Within ML-DFT (r2SCAN), Cr2Sn (space group C2/m) is found to have an imaginary part of the interband dielectric function at 1 eV of 30.9.
rhombohedral Sr3Zn4Ga2Si3Ir3 (space group R3m) was studied in ML-DFT (r2SCAN), where its imaginary part of the interband dielectric function at 1 eV equals 27.5.
Within ML-DFT (r2SCAN), Zn3Pd2In4 (space group C2/m) is found to have an imaginary part of the interband dielectric function at 1 eV of 53.7.
Within ML-DFT (r2SCAN), hexagonal ZnGeB (space group P-6m2) is found to have an imaginary part of the interband dielectric function at 1 eV of 9.3.
Within ML-DFT (r2SCAN), hexagonal Zn3Mg3Rh2Ge3 (space group P-62m) is found to have an imaginary part of the interband dielectric function at 1 eV of 23.8.
hexagonal SnIrV (space group P-62c) was studied in ML-DFT (r2SCAN), where its imaginary part of the interband dielectric function at 1 eV equals 31.6.
Within ML-DFT (r2SCAN), monoclinic Ga2Mg2Au (space group Cm) is found to have an imaginary part of the interband dielectric function at 1 eV of 31.5.
tetragonal PbLaY (space group P4/nmm) was studied in ML-DFT (r2SCAN), where its imaginary part of the interband dielectric function at 1 eV equals 18.9.
CaRhPdSn2 (space group I-4m2) was studied in ML-DFT (r2SCAN), where its imaginary part of the interband dielectric function at 1 eV equals 22.8.
tetragonal GaNb14Y (space group P4/mmm) was studied in ML-DFT (r2SCAN), where its imaginary part of the interband dielectric function at 1 eV equals 54.5.
rhombohedral Ni2Mg2CaAs2 (space group R-3m) was studied in ML-DFT (r2SCAN), where its imaginary part of the interband dielectric function at 1 eV equals 11.0.
monoclinic Co4Ba (space group C2/m) was studied in ML-DFT (r2SCAN), where its imaginary part of the interband dielectric function at 1 eV equals 27.9.
Within ML-r2SCAN+rVV10, monoclinic CuTiS3 (space group P21/m) is found to have an imaginary part of the interband dielectric function at 1 eV of 9.9.
orthorhombic Ba3Na4Sb4 (space group Immm) was studied in ML-r2SCAN+rVV10, where its imaginary part of the interband dielectric function at 1 eV equals 0.59.
orthorhombic ScBi5Zr4 (space group Pmmm) was studied in ML-DFT (r2SCAN), where its imaginary part of the interband dielectric function at 1 eV equals 21.8.
monoclinic Au2Rh4LaBa7 (space group Cm) was studied in ML-DFT (r2SCAN), where its imaginary part of the interband dielectric function at 1 eV equals 19.1.